Predictions of a model fitted to DFT for possibly hypothetical materials (not calculations):

Task: estimate the ML-r2SCAN+rVV10 result for a neutral Ca vacancy in Ba2CaP4 (space group Fdd2) (Ca-rich).
Answer: E_f 4.27 eV

Q: What does ML-r²SCAN give for a neutral Mg vacancy in MgHf2Zn2 (space group P4/mbm) (Mg-rich)?
A: The E_f is 2.11 eV.

Task: estimate the ML-r²SCAN result for a neutral Se vacancy in Ca3Ga4Se9 (space group Cmmm) (Se-rich).
Answer: E_f 2.16 eV

Task: estimate the ML-r²SCAN result for a neutral missing S atom (v_S) in spinel Ni3S4 (sulfur-rich environment).
Answer: E_f 1.83 eV

Q: What does ML-r²SCAN give for a neutral missing Ge atom (v_Ge) in GeZr (space group P213, no. 198) (germanium-rich environment)?
A: The E_f is 2.00 eV.

Task: estimate the ML-r²SCAN result for a neutral missing O atom (v_O) in BaO6TiY2 (space group Cmc21, no. 36) (oxygen-rich environment).
Answer: E_f 6.41 eV

Task: estimate the ML-r²SCAN result for a neutral missing Ru atom (v_Ru) in Cr4Mo5Re2Ru2 (space group C2, no. 5) (ruthenium-rich environment).
Answer: E_f 2.62 eV

Task: estimate the ML-r²SCAN result for a neutral Hf vacancy in HfTiPo2 (space group Cm) (Hf-rich).
Answer: E_f 1.45 eV